Estimates, from a fitted model

Columns: ML-estimated electron effective mass m_e* [m0]; ML-estimated bulk modulus [GPa]
Na3YSe3 is 0.61 33
ordered In0.8Ga0.2Sb is 0.018 49
Ga4GeS7 is 0.35 40
Si0.17Ge0.83 is 0.13 79
YRbSe2 is 0.56 39
CaI5Cl3 is 1.2 9
CN0.98Se0.02 is 1.7 200
Sr0.9Ge0.1Se is 0.46 47